Output of a DFT surrogate.

| Formula | Space group | Case | Functional | Remark | Result |
|---|---|---|---|---|---|
| 1L-SnSe contacted by Zn(10-10) | - | - | ML-r²SCAN+rVV10 | - | Wad (unrelaxed) 0.57 J/m2 |
| Ce3Co5Al19 | Cmcm | (010)-oriented surface | ML-r2SCAN meta-GGA | - | surface energy 1.56 J/m2 |
| ZrN2O4·2H2O | Pnma | - | ML-r²SCAN+rVV10 | - | effective mass of a hole (m*h) 6.5 m₀ |
| In7IrPO8 | F-43m | - | ML-r²SCAN+U | without LO-TO splitting | top zone-centre optical mode 726 cm^-1 |
| W2RuIr5 | Amm2 | (131)-oriented surface | ML-r2SCAN meta-GGA | - | work function Φ 5.22 eV |
| NaMn2 | Fd-3m | - | ML-r2SCAN meta-GGA | - | E_f 0.24 eV atom⁻¹ |
| LiBa2CuP2 | P-6m2 | P-on-Ba antisite (PBa), at the defect's most favorable μ limit | ML-r²SCAN with HSE06 band edges | further charges may be stable | energy of defect formation with the Fermi level at the gap centre 2.44 eV |
| TbDy3V3PO16 | P21 | (012)-oriented surface, from the bulk band edges | ML-HSE06 hybrid DFT | 4f levels left out | ionization energy 8.61 eV |
| Zr5Ge4 | P63/mcm | (10-10)-oriented surface | ML-r2SCAN meta-GGA | - | fluorine adsorption energy calculated with the r²SCAN functional -2.88 eV |
| non-crystalline ZrO2-Al2O3-HfO2 (molar ratio 50:22:28) | - | - | ML-r²SCAN+rVV10 | a learned potential made the glass | tensile modulus 146 GPa |
| interface of AlSb0.375As0.625 with In0.1875Al0.8125As0.1875Sb0.8125, (001) orientation, at the in-plane lattice constant of GaSb | - | - | ML-HSE06 + SOC | this method failed a lab check | VBO (AlAs0.625Sb0.375 relative to In0.1875Al0.8125As0.1875Sb0.8125) -0.18 eV |
| V3Ir contact on CdTe(001) | - | - | ML-r2SCAN meta-GGA | - | interfacial energy per unit area (γ_int) 1.56 J/m2 |
| Rb2NiF4 | Pbam | - | ML-HSE06 hybrid DFT | - | E_f -2.64 eV atom⁻¹ |
| Mg2V2O7 | P-1 | Ni on Mg's site, in the growth that favours it most | ML-r²SCAN with HSE06 band edges | further charges may be stable | energy of defect formation with the Fermi level at the gap centre 0.13 eV |
| Cs2BiH | I4mm | (112)-oriented surface, from the bulk band edges | ML-r2SCAN meta-GGA | - | ionization energy 2.45 eV |
| interface of Al0.8125In0.1875As with In0.8125Ga0.1875As0.875P0.125, (001) orientation, at the in-plane lattice constant of InAs | - | - | ML-HSE06 + SOC | this method failed a lab check | CBO (In0.8125Ga0.1875As0.875P0.125 relative to In0.1875Al0.8125As) -0.85 eV |
| ordered Sn0.875Si0.125O2 | Immm | H interstitial (H_i) | ML-DD-RSH-CAM | further charges may be stable | (+/0) level relative to the valence band maximum 4.32 eV |
| trigonal Rb2PtC2(10-10) with a cubic KMgF3(100) overlayer | - | - | ML-r²SCAN+rVV10 with HSE06 band edges | - | VBO (KMgF3 relative to Rb2PtC2) -6.29 eV |
| C5H3BrN2S | P21/c | - | ML-r2SCAN meta-GGA | - | effective mass of a hole (m*h) 5.0 m₀ |
| Ba5Nb4O15 | P-3m1 | Ba self-interstitial (Ba_i), at the defect's most favorable μ limit | ML-r²SCAN with HSE06 band edges | further charges may be stable | energy of defect formation with the Fermi level at the gap centre 2.74 eV |
| Cl8C3N2 | C2/m | (041)-oriented surface | ML-BEEF-vdW, on RPBE's structures | - | adsorption energy ΔE_O calculated with the BEEF-vdW functional 2.11 eV |
| YN | P-3m1 | Y and N on each other's sites, charge: 0 | ML-r²SCAN+rVV10 | - | energy required to interchange two atoms on nearby lattice sites 12.66 eV |
| AgSbSe | Pnma | S interstitial (S_i) | an ML model of the study of a defect (r²SCAN+rVV10, against HSE06's band edges) | further charges may be stable | E_f(defect) at EF = (EV + EC)/2 for the most favorable chemical potentials 1.38 eV |
| Sc4Al3V2In3C5 | Pmm2 | - | ML-r2SCAN meta-GGA | - | E_f -0.56 eV atom⁻¹ |